The point defect Zn(Cd) in Cu2CdSiTe2S2 (Fmm2) was studied in ML-r2SCAN with HSE06 band edges (remark: further charges may be stable), where its (+/0) charge transition level above the VBM equals 0.0 eV.
The point defect Va(Bi) in Sr2Bi2O5 (P21/m) was studied in ML-r2SCAN with HSE06 band edges (remark: further charges may be stable), where its (+/0) charge transition level above the VBM equals 1.2 eV.
Within ML-hybrid DFT (HSE06), the point defect Hf(i) in ferroelectric orthorhombic HfO2 (remark: further charges may be stable) is found to have a (+/0) charge transition level above the VBM of 4.5 eV.
The point defect Fe(Ge) in Cd2Ge2AsP3 (C2) was studied in ML-hybrid DFT (HSE06) (remark: further charges may be stable), where its (+/0) charge transition level above the VBM equals 0.0 eV.
The point defect P(S) in Li6BiPS6 (P63/mmc) was studied in ML-r2SCAN+rVV10 with HSE06 band edges (remark: further charges may be stable), where its (+/0) charge transition level above the VBM equals 0.6 eV.
The point defect Va(N) in GdAl34BN36 (P3m1) was studied in ML-DD-RSH-CAM (remark: further charges may be stable), where its (+/0) charge transition level above the VBM equals 4.7 eV.
The point defect H(i) in AuOF (R-3) was studied in ML-hybrid DFT (HSE06) (remark: further charges may be stable), where its (+/0) charge transition level above the VBM equals 1.9 eV.
Within ML-r2SCAN with HSE06 band edges, the point defect Pm(Ge) in chalcopyrite BeGeP2 (remark: further charges may be stable; 4f levels left out) is found to have a (+/0) charge transition level above the VBM of 0.1 eV.
Within ML-DD-RSH-CAM, the point defect F(i) in PdF4 (Fdd2) (remark: further charges may be stable) is found to have a (+/0) charge transition level above the VBM of 1.8 eV.
The point defect Va(Cl) in orthorhombic perovskite KCaCl3 was studied in ML-DD-RSH-CAM (remark: further charges may be stable), where its (+/0) charge transition level above the VBM equals 6.6 eV.
The point defect Va(O) in LaScAl2O6 (C222) was studied in ML-hybrid DFT (HSE06) (remark: further charges may be stable), where its (+/0) charge transition level above the VBM equals 4.1 eV.
Within ML-hybrid DFT (HSE06), I on O's site in GdOAt (P4/nmm) (remark: further charges may be stable) is found to have a (+/0) charge transition level above the VBM of 3.0 eV.
The point defect W(Cu) in CuWO3F2 (Cmcm) was studied in ML-DD-RSH-CAM (remark: further charges may be stable), where its (+/0) charge transition level above the VBM equals 4.8 eV.
The point defect Ir(Pb) in NaPbB5O9 (P21/c) was studied in ML-hybrid DFT (HSE06) (remark: further charges may be stable), where its (+/0) charge transition level above the VBM equals 2.0 eV.
Within ML-r2SCAN with HSE06 band edges, the point defect Va(C) in AlB3C3 (P21/c) (remark: further charges may be stable) is found to have a (+/0) charge transition level above the VBM of 1.1 eV.
Vanadium replacing In in InSbS3 (Pnma) was studied in ML-hybrid DFT (HSE06) (remark: further charges may be stable), where its (+/0) charge transition level above the VBM equals 0.4 eV.
The point defect Sb(Ge) in GeS2 (Fdd2) was studied in ML-r2SCAN+rVV10 with HSE06 band edges (remark: further charges may be stable), where its (+/0) charge transition level above the VBM equals 1.7 eV.
Within ML-hybrid DFT (HSE06), the point defect N(S) in SnS2 (P-3m1) (remark: further charges may be stable) is found to have a (+/0) charge transition level above the VBM of 0.9 eV.
Within ML-r2SCAN with HSE06 band edges, Cl on O's site in Ga2O3 (C2/m) (remark: further charges may be stable) is found to have a (+/0) charge transition level above the VBM of 4.2 eV.
Within ML-r2SCAN+rVV10 with HSE06 band edges, Rb on Ag's site in Rb5NbFe3AgSe10 (Imm2) (remark: further charges may be stable) is found to have a (+/0) charge transition level above the VBM of 0.3 eV.
O vacancy in SrGeTeO6 (P312) was studied in ML-hybrid DFT (HSE06) (remark: further charges may be stable), where its (+/0) charge transition level above the VBM equals 2.4 eV.
Within ML-DD-RSH-CAM, the point defect Va(C) in C16H6O8Ge2 (C2/m) (remark: further charges may be stable) is found to have a (+/0) charge transition level above the VBM of 1.0 eV.
Within ML-r2SCAN with HSE06 band edges, the point defect Va(As) in Sr3In2As4 (C2/c) (remark: further charges may be stable) is found to have a (+/0) charge transition level above the VBM of 0.6 eV.
Within ML-r2SCAN with HSE06 band edges, interstitial O in K2SrP4O12 (I-4) (remark: further charges may be stable) is found to have a (+/0) charge transition level above the VBM of 1.6 eV.
Within ML-hybrid DFT (HSE06), Tb on Ca's site in CaSc2O4 (Cmcm) (remark: further charges may be stable; 4f levels left out) is found to have a (+/0) charge transition level above the VBM of 4.5 eV.
The point defect Va(Si) in cubic Mg2Si was studied in ML-r2SCAN with HSE06 band edges (remark: further charges may be stable), where its (+/0) charge transition level above the VBM equals 0.5 eV.
Within ML-r2SCAN with HSE06 band edges, the point defect Va(F) in BOF (P21/c) (remark: further charges may be stable) is found to have a (+/0) charge transition level above the VBM of 5.4 eV.
Within ML-DD-RSH-CAM, the point defect Si(B) in NaSiBO4 (I-4) (remark: further charges may be stable) is found to have a (+/0) charge transition level above the VBM of 8.4 eV.
The point defect Pd(Zn) in ZnO (F-43m) was studied in ML-r2SCAN with HSE06 band edges (remark: further charges may be stable), where its (+/0) charge transition level above the VBM equals 1.2 eV.
The point defect Va(K) in La3KSiO7 (P63) was studied in ML-DD-RSH-CAM (remark: further charges may be stable), where its (+/0) charge transition level above the VBM equals 1.4 eV.
The point defect Ba(Cd) in Cu2CdSnSe2S2 (C2) was studied in ML-r2SCAN with HSE06 band edges (remark: further charges may be stable), where its (+/0) charge transition level above the VBM equals 0.0 eV.
Within ML-DD-RSH-CAM, the point defect Cl(O) in HTaO2 (P63/mmc) (remark: further charges may be stable) is found to have a (+/0) charge transition level above the VBM of 4.6 eV.